Estimates, from a fitted model

Yes — the room-temperature ML-estimated fundamental gap of Cu₀.₆Li₀.₄GaO₂ is 2.31 eV.
Yes — the room-temperature ML-estimated fundamental gap of InGe3SbO6 is 2.51 eV.
Yes — the room-temperature ML-estimated fundamental gap of Cs₃Sb₂Br₅.₀₁I₃.₉₉ (space group P-3m1) is 2.23 eV.
Yes — the room-temperature ML-estimated fundamental gap of Tl0.85Ag0.15AlTe2 (space group I4/mcm) is 1.77 eV.